## RuAl(110)/Bi4O7(010) interface
ML-r2SCAN+rVV10 results
remark: this method failed a lab check
work of separation: 1.7 J/m²

## rhombohedral InSe(0001)/Cr2AlC(0001) interface
ML-r2SCAN+rVV10 results
remark: this method failed a lab check
work of separation: 2.1 J/m²